Surrogate-model predictions

[surrogate r2SCAN+rVV10] CuCrO2(1-102) [R-3m] covered by LaOCl(001) [P4/nmm]: work of separation = 0.56 J/m2